Estimates only: a machine-learned model predicted what each named method would give, and no value below is a calculation or measurement. Some random noise has been added.

System: O on As's site next to interstitial Co in zinc-blende AlAs (F-43m); functional: estimated HSE06; Eb for neutral defects (positive if bound): about 0.83 eV.
For a pair made of Li in an interstitial position and a substitutional Se impurity (Liᵢ–Se_Ge) in diamond-cubic Ge (Fd3̄m, #227), we find the estimated HSE06 complex binding energy (neutral defects, positive means attraction) to be 0.5 eV.
The estimated HSE06 value of the binding energy of the added interstitial for an interstitial Pt atom added to a vacancy decorated with one C on adjacent substitutional sites in elemental silicon-I (remark: all defects neutral) is 4.97 eV.
For interstitial Mn at the plane of contact between Ir and Si(110) (remark: an idealized interface), estimated r2SCAN gives the segregation energy (minimum dopant energy over interface sites minus its energy within the semiconductor) as -2.0 eV.
For a layer of NiAl(110) on a substrate of Sc2O3(110) (bixbyite type) with Mg at a dose of 7.3e14 cm^-2 sandwiched between them (remark: this method failed a lab check: a work of adhesion's change between two substrates), we find the estimated r²SCAN+rVV10 relaxed interfacial work of separation to be about 1.51 J/m2.
